Machine-learning estimates, not calculations

ML-predicted r2SCAN+rVV10 run on Cu(001) coating on BaWO₄(101) (remark: this method failed a lab check: a work of adhesion's change between two substrates) finished: work of separation = 0.6 J/m2
ML-predicted r2SCAN+rVV10 run on P6₃mc MoN(101̄0)/P4/nmm LaOF(100) interface (remark: this method failed a lab check: work of separation) finished: work of separation = 1.1 J/m2
ML-predicted r2SCAN+rVV10 run on Pm-3m AuZn(111) on P-3m1 CaCd2P2(10-11) (remark: this method failed a lab check: work of separation) finished: work of separation = 1.4 J/m2
ML-predicted r2SCAN+rVV10 run on C2/m As2Te3(001) on P21/m HfSe3(101) finished: work of separation = 0.3 J/m2
ML-predicted r2SCAN+rVV10 run on C2/m Pt3Si(10-1) on P4/nmm PaAs2(001) finished: work of separation = 2.1 J/m2
ML-predicted r2SCAN+rVV10 run on P6₃/mmc Ru(101̄1)/P6̄m2 ZrTe(101̄0) interface finished: work of separation = 2.1 J/m2
ML-predicted r2SCAN+rVV10 run on P6̄2m Pt₂Ge(101̄0)/Fm3̄m HfC(100) interface finished: work of separation = 2.9 J/m2
ML-predicted r2SCAN+rVV10 run on Cmcm ZrSi(010) on P63mc BeO(10-10) (remark: this method failed a lab check: work of separation) finished: work of separation = 0.6 J/m2
ML-predicted r2SCAN+rVV10 run on Pm3̄n Nb₃Sn(100)/P6/mmm YGa₂(0001) interface finished: work of separation = 2.9 J/m2
ML-predicted r2SCAN+rVV10 run on P6₃/mmc Nb₂AlC(0001)/C2/c BiVO₄(010) interface (remark: this method failed a lab check: work of separation) finished: work of separation = 3.4 J/m2
ML-predicted r2SCAN+rVV10 run on La(001) coating on Sc-terminated ScB₂(0001) (remark: this method has passed no lab check, and failed one on pairs that react) finished: work of separation = 1.9 J/m2
ML-predicted r2SCAN+rVV10 run on P6̄2m Pd₂Si(112̄1)/P6₃/mmc Os(0001) interface finished: work of separation = 4.2 J/m2
ML-predicted r2SCAN+rVV10 run on Al(111) coating on Ti-terminated Ti₂SnC(0001) (remark: this method has passed no lab check, and failed one on pairs that react) finished: work of separation = 3.7 J/m2
ML-predicted r2SCAN+rVV10 run on P6₃/mcm Ti₅Si₃(101̄0)/Pnnm Zr₂Se(100) interface finished: work of separation = 2.6 J/m2
ML-predicted r2SCAN+rVV10 run on Pbcn W₂C(010)/P6₃/mmc Co(101̄1) interface finished: work of separation = 4.7 J/m2
ML-predicted r2SCAN+rVV10 run on Pt(001) on LaB6(111) (calcium hexaboride structure) (remark: this method has passed no lab check, and failed one on pairs that react) finished: work of separation = 3.2 J/m2
ML-predicted r2SCAN+rVV10 run on Co(0001) coating on TaB(111) (remark: this method has passed no lab check, and failed one on pairs that react) finished: work of separation = 4.5 J/m2
ML-predicted r2SCAN+rVV10 run on Rh(111) coating on HfC(110) (remark: this method has passed no lab check, and failed one on pairs that react) finished: work of separation = 5.1 J/m2
ML-predicted r2SCAN+rVV10 run on I4/m CsAgO(110)/P3̄m1 HfS₂(0001) interface finished: work of separation = 0.4 J/m2
ML-predicted r2SCAN+rVV10 run on Fm3̄m Pt(100)/Pa3̄ RuTe₂(110) interface (remark: this method failed a lab check: work of separation) finished: work of separation = 2.7 J/m2
ML-predicted r2SCAN+rVV10 run on I4/mmm WSi₂(110)/Pm3̄m LaPd₃(111) interface finished: work of separation = 2.8 J/m2
ML-predicted r2SCAN+rVV10 run on La(001) coating on HfSiO₄(101) (remark: this method failed a lab check: a work of adhesion's change between two substrates) finished: work of separation = 1.8 J/m2
ML-predicted r2SCAN+rVV10 run on P4/mmm FePt(101) on P4/mmm MnAl(001) finished: work of separation = 4.1 J/m2
ML-predicted r2SCAN+rVV10 run on Al(001) coating on NiGe(210) (remark: this method has passed no lab check, and failed one on pairs that react) finished: work of separation = 2.3 J/m2
ML-predicted r2SCAN+rVV10 run on I4/mmm OsAl₂(001)/C2/c LuNbO₄(110) interface finished: work of separation = 1.4 J/m2
ML-predicted r2SCAN+rVV10 run on Ibam Ba₂ZnAs₂(110)/P3̄m1 La₂O₂Se(011̄1) interface finished: work of separation = 0.5 J/m2
ML-predicted r2SCAN+rVV10 run on Pm3̄m LuPd(100)/Pm3̄m Cu₃Au(110) interface finished: work of separation = 3.5 J/m2
ML-predicted r2SCAN+rVV10 run on P4/mmm NbRu(101) on C2/m BaBiO3(111) (remark: this method failed a lab check: work of separation) finished: work of separation = 3.7 J/m2
ML-predicted r2SCAN+rVV10 run on P6̄m2 TaN(101̄0)/R3̄ MgPSe₃(0001) interface (remark: this method failed a lab check: work of separation) finished: work of separation = 0.3 J/m2
ML-predicted r2SCAN+rVV10 run on R3̄m PdCoO₂(011̄2)/Pm3̄m Ti₃AlN(100) interface finished: work of separation = 3.4 J/m2
ML-predicted r2SCAN+rVV10 run on Fm3̄m TaN(100)/Pm3̄m LuPd(100) interface finished: work of separation = 2.8 J/m2
ML-predicted r2SCAN+rVV10 run on Pnma HfSi(001)/I4/mcm Ta₅Si₃(110) interface finished: work of separation = 4.2 J/m2